These calculated values have been blurred a little, so none is exact.

Entry for the complex formed by niobium incorporated on the hafnium sublattice and sulfur incorporated on the oxygen sublattice in baddeleyite-type HfO2 (remark: a level of Nb_Hf–S_O may be missing): approximate DFT-r2SCAN metastable (4+/3+) level relative to the valence band maximum = 0.1 eV.
According to approximate DFT-r2SCAN, the migration barrier in all three dimensions for interstitial cobalt diffusion in 3C-SiC (1+ charge state, unpaired electrons: 2) equals 1.64 eV.
The segregation energy from bulk InP for Be in place of Ga or In at the interface of In0.5Ga0.5As on InP(001) (0.72×10¹⁴ per cm²), according to approximate DFT-r2SCAN, is -0.17 eV.
For a system consisting of Sc migration by the vacancy mechanism in HfO2 (Pca21, polar orthorhombic, on Hf's site, paired with a vacancy of Hf, charge -5) (remark: The guest and the vacancy have formal charges of one sign, so they may repel, and be kept together only by the definition; The r2SCAN search in 96 sites also met a path whose top is at only about 2.2 eV), the approximate DFT-HSE06 highest transition state energy for dopant hopping is about 1.5 eV.
The predicted (0/-) level's depth below the conduction band minimum for the complex formed by chlorine incorporated on the sulfur sublattice and oxygen incorporated on the sulfur sublattice in 2H-WS2 (remark: at or just beyond a band edge in HSE06), using approximate DFT-HSE06, is 0.0 eV.
Applied to the complex formed by fluorine incorporated on the oxygen sublattice and interstitial hydrogen in tetragonal SrTiO3 (I4/mcm, #140) (remark: sensitive to the host's soft mode; the perfect host can distort, which the reference lacks), approximate DFT-HSE06 gives the association energy (neutral defects, energy released on pairing) as -0.2 eV.
The approximate r2SCAN+rVV10 with HSE06 band edges functional places the valence band lineup (WSeTe measured from HfSeS) for the HfSeS/WSeTe vdW heterojunction (remark: unreliable, as it has next to no gap; this method failed a lab check: barrier for holes) at about 1.46 eV.
Method: approximate r2SCAN (VASP, on a learned potential's structure, mesh ang: 32); property: E_seg per defect; structure: Cu Σ11(113) GB + O_i (site 1) + O_i (site 2) in a ×2 cell; value: -0.6 eV.
For the conduction band lineup (SrTa2O6 measured from SrN2O6) for Pnma SrTa2O6(001) on Pa-3 SrN2O6(110), the approximate r2SCAN+rVV10 with HSE06 band edges value is about -0.2 eV.
We report the approximate HSE06 + SOC valence band lineup (Si0.375Ge0.625 measured from Si0.75Ge0.25) for Si0.375Ge0.625/Si0.75Ge0.25 on Si0.75Ge0.25(001) as 0.57 eV.
Approximate HSE06 + SOC puts the shift in the Schottky barrier for electrons for the amorphous Ti0.50(Si,Ge)0.50 contact to Si0.5Ge0.5 with Ge replaced by Ga at film site 11 (neighbouring atoms 5 Ti, 2 Ge and 1 Si, sample 11) at 0.02 eV.
